Properties predicted by machine learning for materials that may not exist (not calculations):

| Crystal | Space group | Theory | Reflectivity at 450 nm [%] |
|---|---|---|---|
| NbTiCTe | P63mc | ML-r²SCAN | 41.0 |
| Ce1 O4 Rb5 | Cmmm, No. 65 | ML-r2SCAN+rVV10 | 8.1 |
| Ba4Nb3VO12 | Im-3m | ML-r2SCAN+U | 8.9 |
| Pd1 Sc1 W1 | P4/nmm, No. 129 | ML-r²SCAN | 52.2 |
| Nb12MnCu3 | Pmmm | ML-r²SCAN | 61.9 |
| La2NiSn7 | I41md | ML-r²SCAN | 59.7 |
| Nb1 Ru3 W6 Zr8 | P-6m2, No. 187 | ML-r²SCAN | 54.5 |
| Al3 Ga1 Sr2 Zn4 | P-4m2, No. 115 | ML-r²SCAN | 56.2 |
| Co5 Mg1 Ti5 Zr1 | Imm2, No. 44 | ML-r²SCAN | 55.6 |
| Al3 B22 C7 Co14 Pr7 | I4/mmm, No. 139 | ML-r²SCAN | 46.8 |
| Ga1 Mg12 Sc6 Si3 Zn2 | R3, No. 146 | ML-r²SCAN | 57.5 |
| Ag1 Eu4 In1 O1 | Cmmm, No. 65 | ML-r²SCAN | 40.4 |
| Ni1 O4 Rh1 | I41md, No. 109 | ML-r2SCAN+U | 32.7 |
| Li2 Sn1 Zn1 | F-43m, No. 216 | ML-r²SCAN | 63.8 |
| Ga1 Mg2 Pd1 | P63/mmc, No. 194 | ML-r²SCAN | 56.1 |
| As1 La2 N1 Sr1 | P4/mmm, No. 123 | ML-r2SCAN+rVV10 | 27.6 |
| Mg1 Zn2 | Fd-3m, No. 227 | ML-r²SCAN | 80.2 |
| As3 Se4 | R-3m, No. 166 | ML-r²SCAN | 73.9 |
| Ta5Ru6Al | Immm | ML-r²SCAN | 55.3 |
| Al4 Au1 Y5 | P4/mmm, No. 123 | ML-r²SCAN | 58.2 |
| Bi1 Cu1 Hf1 | Pmma, No. 51 | ML-r2SCAN+rVV10 | 49.3 |
| Ge3 Pd5 Sr1 | Cmcm, No. 63 | ML-r²SCAN | 50.9 |
| Ag2 Y3 | P4/mmm, No. 123 | ML-r²SCAN | 40.2 |
| B4 Ti1 W3 | Amm2, No. 38 | ML-r²SCAN | 49.1 |
| Ir1 Nb1 Ru1 Ti1 | P4mm, No. 99 | ML-r²SCAN | 58.0 |
| Au2 Sn1 V1 | Fm-3m, No. 225 | ML-r²SCAN | 57.5 |
| BaMg4Hf2 | Cmmm | ML-r²SCAN | 60.6 |
| MnTe2 (manganese ditelluride) | Cmce, No. 64 | ML-r2SCAN+rVV10 | 43.1 |
| Al2 Ca1 Ga2 La1 | P-3m1, No. 164 | ML-r²SCAN | 45.9 |
| Bi2 Ga1 Sc3 Zr3 | P-62m, No. 189 | ML-r²SCAN | 40.4 |
| B1 Ga1 Tb1 Zr3 | P6/mmm, No. 191 | ML-r²SCAN | 48.9 |
| B4 Ho3 Ru4 | P1, No. 1 | ML-r²SCAN | 47.8 |